Values estimated by a neural network for materials that may not exist (not simulated directly).

Formula  Method  Remark  Formation energy per atom [eV atom⁻¹]
amorphous Ga-Se-Ta (21 at.% Se and 20 at.% Ta, balance Ga)  ML-r2SCAN+rVV10  a learned potential made the glass  -0.18
amorphous Ba41Hf37Nb22 oxide  ML-r2SCAN+rVV10  a learned potential made the glass  -3.38
amorphous Te-S-Sb (29 at.% S and 23 at.% Sb, balance Te)  ML-r2SCAN+rVV10  a learned potential made the glass  -0.02
amorphous Pb-Ge-O (cation ratio Pb:Ge = 93:7)  ML-r2SCAN+rVV10  a learned potential made the glass  -1.29